Estimates for ideal, clean interfaces

Within ML-r2SCAN+rVV10, the NbGe2(10-11) (P6222)/WS2(0001) (P63/mmc) interface (remark: this method failed a lab check: work of separation) is found to have an ideal work of separation of 0.4 J/m2.
the LaMg3(111) (Fm-3m)/NaLuS2(0001) (R-3m) interface was studied in ML-r2SCAN+rVV10 (remark: this method failed a lab check: work of separation), where its ideal work of separation equals 1 J/m2.
Fm-3m NdS(100) on I4/mcm Ta2B(001) was studied in ML-r2SCAN+rVV10, where its ideal work of separation equals 2.4 J/m2.
Within ML-r2SCAN+rVV10, the LaNi2(111) (Fd-3m)/YGe(010) (Cmcm) interface is found to have an ideal work of separation of 2 J/m2.
Within ML-r2SCAN+rVV10, the Pt(100) (Fm-3m)/ZnF2(101) (P42/mnm) interface (remark: this method failed a lab check: work of separation) is found to have an ideal work of separation of 0.8 J/m2.
Within ML-r2SCAN+rVV10, W(110) on Al-ended Ti2AlN(0001) (211 MAX structure) (remark: this method has passed no lab check, and failed one on pairs that react) is found to have an ideal work of separation of 4.8 J/m2.
the WB(001) (I41/amd)/Ag2F(01-11) (P-3m1) interface was studied in ML-r2SCAN+rVV10, where its ideal work of separation equals 2.2 J/m2.
Within ML-r2SCAN+rVV10, the MoN(10-10) (P63mc)/CuInS2(110) (I-42d) interface (remark: this method failed a lab check: work of separation) is found to have an ideal work of separation of 1.8 J/m2.